Neural-network predictions for possibly hypothetical materials.

ML-r2SCAN+rVV10 gives P63mc AlN(11-20) on Ia-3d Y3Al5O12(100) (remark: this method failed a lab check) a work of separation of 1.8 J/m².

ML-r2SCAN predicts that MnPt3 on top of InAlP2(001) has an interface energy of 0.3 J/m².

ML-r2SCAN+rVV10 gives amorphous Si0.64Al0.36O1.439N0.254 (remark: a learned potential made the glass) a Young's modulus of 110 GPa.

ML-r2SCAN+rVV10 with HSE06 band edges predicts that Ti-terminated orthorhombic perovskite-type CaTiO3(010) with a Pt(001) overlayer has an electron barrier of 1.1 eV.